Estimates, from a fitted model

# ML-estimated thermal conductivity κ [W/(m K)]; ML-estimated average atomic volume [Å³ per atom]; ML-estimated linear expansion coefficient [10⁻⁶ K⁻¹]; ML-estimated Debye temperature [K]; ML-estimated melting temperature [K]
Mg2.88Er0.12Sb2: 1.42 26.3 21.5 230 1255
NbSe0.8O1.2: 4.82 16.53 8.2 290 1619
Pt2Lu2O7 (Fd-3m, #227): 5.7 11.55 6.8 380 2038
F3I: 1.14 17.30 35.3 170 355
Te0.9Cr0.1O2: 1.84 14.62 14.1 280 1031
Ta2MnS6: 5.6 19.68 11.6 230 1415
ZnSbSeO: 1.69 21.2 14.2 220 1058
Ca2.88Fe0.09Mn0.0276Mg0.0024Al2Si3O12: 6.8 10.39 6.6 810 1922